These calculated values have been blurred a little, so none is exact

When a nearest-neighbor pair of an O interstitial and an Al_La substitution in hexagonal La2O3 is calculated with approximate HSE06, the pair binding energy at total charge 0 is 0.15 eV. We ran approximate r2SCAN on interstitial Si diffusion in HfO2 in Pca21 (polar orthorhombic, charge 0) and found that its diffusion barrier (along [0 0 1]) is 0.95 eV.